Estimates, from a fitted model

Columns: ML-estimated polycrystalline shear modulus [GPa]; ML-estimated total thermal conductivity [W/(cm K)]
Hf0.61Co2Sn2.39: 68, 0.134
PrCo9Ge4: 70, 0.056
YPdIn: 30.7, 0.131
Zr3SnW2C4: 110, 0.145
P6Mo: 70, 0.110
Ge3(HoO3)4 (I-43d): 58, 0.0395
Co0.01Fe1.99O3: 81, 0.105
La0.6Nd0.4B6: 131, 0.80
Zn11Co1.4Pd0.6: 47.2, 0.346
LaCu5: 30.5, 0.316
Nd2CaFe2O7: 75, 0.0381
Zn0.1Mg1.9Si0.44Sn0.55As0.01: 37.1, 0.0265
AlZn3 (Pm-3n): 35.4, 0.81
Mn2B2O: 120, 0.160
Ge0.6012Sn3.4068Sb2.92: 23.1, 0.140
Zr1.71Ni2Al1.29: 56, 0.127
BaN: 17.3, 0.0180
FePdSe: 25.8, 0.0340
EuHf2: 27.3, 0.093
ZnTiNi2Al2: 75, 0.183
Ta0.7Mo0.3Te2: 20.6, 0.0223
Ca3GaP3 (Pnma): 34.5, 0.0244
PbS2: 24.9, 0.0146
KCdAs: 19.1, 0.0252